# Machine-learning estimates for known or invented materials

According to ML-DFT-HSE06, the calcium cerium selenide CaCe2Se4 (P-1, no. 2) has an estimated bandgap of 2.34 eV. At the ML-G0W0 with spin-orbit coupling level, Rb2PtH4 (P42/mnm) shows an estimated bandgap of 5.64 eV. According to ML-DFT-HSE06, the silver aluminum oxide Ag3Al5O9 (C2, no. 5) has an estimated bandgap of 2.82 eV. According to ML-DFT-HSE06, Sr2ZnP2 (P63/mmc) has an estimated bandgap of 1.15 eV. According to ML-DFT-HSE06, Hg2Hf7Tb15Sb6H13 (P21/c, no. 14) (remark: 4f levels left out) has an estimated bandgap of 0.00 eV. At the ML-DFT-HSE06 level, Lu24Bi7SbO72 (C2, no. 5) shows an estimated bandgap of 3.16 eV. According to ML-DFT-HSE06, C11H20N2O (P21) has an estimated bandgap of 5.92 eV. At the ML-HSE06+D3 level, MoO6Se (P21/c, no. 14) shows an estimated bandgap of 3.85 eV.